Machine-learning estimates, not calculations

| formula | method | remark | work of separation [J/m²] |
|---|---|---|---|
| Sr₂Nb₅O₉(001)/FeB(110) interface | surrogate r2SCAN+rVV10 | - | 1.67 |
| P63/mcm Y5Si3(0001) on R-3c Fe2O3(0001) | surrogate r2SCAN+rVV10 | this method failed a lab check: work of separation | 3.46 |
| Pnma SnS(100) on Pm-3m RbCaF3(110) | surrogate r2SCAN+rVV10 | - | 0.37 |
| P63/mmc Al5C3N(0001) on Pnnm FeP2(101) | surrogate r2SCAN+rVV10 | - | 1.27 |
| MoP₂(010)/RuGe(100) interface | surrogate r2SCAN+rVV10 | this method failed a lab check: work of separation | 2.6 |
| R-3 Mo3Te4(10-11) on F-43m BN(100) | surrogate r2SCAN+rVV10 | this method failed a lab check: work of separation | 0.73 |
| Sc₂Se₃(001)/Cu₃VS₄(110) interface | surrogate r2SCAN+rVV10 | - | 0.92 |
| I4/mmm Y2BiO2(001) on P42/mnm MoO2(100) | surrogate r2SCAN+rVV10 | - | 2.8 |
| Pm-3m YbIn(111) on Fd-3m Si(100) | surrogate r2SCAN+rVV10 | this method failed a lab check: work of separation | 2.2 |
| Hf₅Ge₃(101̄0)/TiGa₃(112) interface | surrogate r2SCAN+rVV10 | - | 3.58 |
| MnBi(101̄0)/AgGaTe₂(110) interface | surrogate r2SCAN+rVV10 | this method failed a lab check: work of separation | 1.01 |
| P4/mmm NbIr(101) on P63/mmc Dy(10-11) | surrogate r2SCAN+rVV10 | - | 3.34 |